Rough figures, taken from calculations and perturbed at random.

Approximate r²SCAN+rVV10 with HSE06 band edges puts the valence offset (film less substrate) for HfPdSn (110) with a CaP (10-10) overlayer at about -0.4 eV.
The approximate r²SCAN+rVV10 with HSE06 band edges data give the valence offset (film less substrate) for F-43m GaP(111)B on P-6m2 InSe(0001) as -0.47 eV.
As for Pbam Bi2Al4O9(100) on P4/nmm LaOF(100), the valence offset (film less substrate) with approximate r²SCAN+rVV10 with HSE06 band edges comes out at 0.48 eV.
Approximate r²SCAN+rVV10 with HSE06 band edges puts the valence offset (film less substrate) for cubic CdS (110) with a Ba4Ta2O9 (10-10) overlayer at -0.25 eV.
For the valence offset (film less substrate) for La2O2S (0001) with a PbS (111) overlayer, the approximate r²SCAN+rVV10 with HSE06 band edges value is about 1.6 eV.
Going by approximate r²SCAN+rVV10 with HSE06 band edges, the valence offset (film less substrate) for I-43m Li3NbO4(110) on Pnma CaZrO3(001) should be about -0.5 eV.
With the approximate r²SCAN+rVV10 with HSE06 band edges functional, the valence offset (film less substrate) for P-1 HfZrO4(001) [baddeleyite (001)] on I-43d Bi4Ge3O12(100) works out to -1.19 eV.
Modelling TlErS2 (0001) with a BaSiF6 (11-20) overlayer (remark: 4f levels left out) with approximate r²SCAN+rVV10 with HSE06 band edges, one finds that the valence offset (film less substrate) is -6.53 eV.
The table lists the approximate r²SCAN+rVV10 with HSE06 band edges valence offset (film less substrate) for CeO2 (110) with a CuGaSe2 (110) overlayer as 2.1 eV.
